Estimated by a model fitted to DFT

Crystal & Method & Remark & Result \\
\hline
Ru$_{4}$Si$_{3}$(010) [Pnma]/Mo(110) [Im$\bar{3}$m] & ML-predicted r2SCAN+rVV10 & - & work of separation (WoS) 5.07 J m⁻² \\
YPt$_{2}$(111) [Fd$\bar{3}$m]/K$_{2}$MgH$_{4}$(001) [I4/mmm] & ML-predicted r2SCAN+rVV10 & this method failed a lab check: work of separation & work of separation (WoS) 0.97 J m⁻² \\
PbO(001) with a Be(0001) overlayer & ML-predicted r2SCAN+rVV10 & this method failed a lab check: a work of adhesion's change between two substrates & interfacial cleavage energy 0.41 J m⁻² \\
Nb$_{3}$Ge(110) [Pm$\bar{3}$n]/RbCaF$_{3}$(110) [Pm$\bar{3}$m] & ML-predicted r2SCAN+rVV10 & this method failed a lab check: work of separation & work of separation (WoS) 0.98 J m⁻² \\